Properties predicted by machine learning (not first-principles results).

With ML-DFT-r2SCAN, we obtain for orthorhombic ordered CdIn<sub>0.25</sub>Ga<sub>0.75</sub>PSe in Pmn2<sub>1</sub>, orthorhombic (temperature: 300) a lattice contribution to the thermal conductivity at 300 K (directional average, single isotope per element, r2SCAN + BTE) of 6.3 W/m·K.

With ML-DFT-r2SCAN, we obtain for orthorhombic MgZn<sub>2</sub>S<sub>3</sub> in Immm, orthorhombic (calculated at 300 K) a monoisotopic lattice thermal conductivity of 3.5 W/m·K.

With ML-DFT-r2SCAN, we obtain for triclinic La<sub>2</sub>HfIn<sub>3</sub>Se<sub>4</sub>S<sub>5</sub> in P-1, triclinic (calculated at 300 K) a monoisotopic lattice thermal conductivity of 1.18 W/m·K.

Calculations on orthorhombic MgAl<sub>2</sub>SiN<sub>4</sub> in Pmn2<sub>1</sub>, orthorhombic (temperature: 300) with ML-DFT-r2SCAN yield a lattice contribution to the thermal conductivity at 300 K (directional average, single isotope per element, r2SCAN + BTE) of 109 W/m·K.

With ML-DFT-r2SCAN, we obtain for rhombohedral Li<sub>3</sub>Nb<sub>3</sub>MoFe<sub>4</sub>Ge<sub>4</sub> in R3m, rhombohedral (temperature: 300) a lattice contribution to the thermal conductivity at 300 K (directional average, single isotope per element, r2SCAN + BTE) of 20.6 W/m·K.

Calculations on orthorhombic Ca<sub>2</sub>GaN<sub>2</sub>Cl in Pnma, orthorhombic (calculated at 300 K) with ML-DFT-r2SCAN yield a monoisotopic lattice thermal conductivity of 4.1 W/m·K.

Calculations on monoclinic Zr(SO<sub>4</sub>)<sub>2</sub> in C2/c, monoclinic with ML-r2SCAN+rVV10 yield a lattice contribution to the thermal conductivity at 300 K (directional average, single isotope per element, r2SCAN + BTE) of 1.86 W/m·K.

Calculations on triclinic HgZn<sub>2</sub>In<sub>2</sub>I<sub>6</sub> in P-1, triclinic (calculated at 300 K) with ML-r2SCAN+rVV10 yield a monoisotopic lattice thermal conductivity of 0.244 W/m·K.

With ML-DFT-r2SCAN, we obtain for orthorhombic ordered Sr<sub>0.75</sub>Ca<sub>0.25</sub>Mg<sub>4</sub>O<sub>5</sub> in Cmc2<sub>1</sub>, orthorhombic (calculated at 300 K) a monoisotopic lattice thermal conductivity of 5.3 W/m·K.

With ML-r2SCAN+rVV10, we obtain for monoclinic ordered Cs<sub>0.5</sub>Rb<sub>0.5</sub>Bi in P2<sub>1</sub>, monoclinic a lattice contribution to the thermal conductivity at 300 K (directional average, single isotope per element, r2SCAN + BTE) of 0.279 W/m·K.

Calculations on orthorhombic PbGe<sub>3</sub>O<sub>8</sub> in Immm, orthorhombic with ML-DFT-r2SCAN yield a lattice contribution to the thermal conductivity at 300 K (directional average, single isotope per element, r2SCAN + BTE) of 14.4 W/m·K.

With ML-r2SCAN+rVV10, we obtain for orthorhombic CsBaSb in Pnma, orthorhombic (calculated at 300 K) a monoisotopic lattice thermal conductivity of 0.59 W/m·K.